Estimated by a model fitted to DFT

compound & functional & remark & result \\
\hline
film of trititanium aluminide (0001) (P6$_{3}$/mmc) on tin(101) (I4$_{1}$/amd) & ML-r2SCAN+rVV10 & - & ideal work of separation (W$_{sep}$) 2.76 J/m² \\
film of magnesium ditelluride (110) (Pa-3) on rubidium hexachloroplatinate (110) (Fm-3m) & ML-r2SCAN+rVV10 & - & ideal work of separation (W$_{sep}$) 0.28 J/m² \\
CuPd(110) on a calcium carbonate (10−14) substrate & ML-r2SCAN+rVV10 & this method failed a lab check: a work of adhesion's change between two substrates & separation work 0.73 J/m² \\
Pm-3m ScPt(110) on Pa-3 PdSb2(111) & ML-r2SCAN+rVV10 & - & ideal work of separation (W$_{sep}$) 2.18 J/m² \\
film of tin dioxide (100) (P4$_{2}$/mnm) on gallium borate (10-11) (R-3c) & ML-r2SCAN+rVV10 & - & ideal work of separation (W$_{sep}$) 1.07 J/m² \\
Fm-3m Pb(111) on Cmcm TiSi2(021) & ML-r2SCAN+rVV10 & - & ideal work of separation (W$_{sep}$) 1.36 J/m² \\
film of scandium arsenide (100) (Fm-3m) on magnesium indium sulfide (100) (Fd-3m) & ML-r2SCAN+rVV10 & this method failed a lab check: work of separation & ideal work of separation (W$_{sep}$) 0.6 J/m² \\
film of Ti$_{6}$O(0001) (P-31c) on Y$_{5}$Ge$_{3}$(0001) (P6$_{3}$/mcm) & ML-r2SCAN+rVV10 & - & ideal work of separation (W$_{sep}$) 2.94 J/m² \\